Q: What does ML-r2SCAN+rVV10 with HSE06 band edges give for Pm-3m TlBr(110) on Cmcm CaPtO3(001)?
A: The valence band discontinuity ΔEv (positive if higher in the film) is 0.15 eV.

Task: estimate the ML-r2SCAN+rVV10 with HSE06 band edges result for a wurtz-stannite Cu2MgSiS4 (110)/cubic TiNiSn (110) junction.
Answer: valence band discontinuity ΔEv (positive if higher in the film) -1.04 eV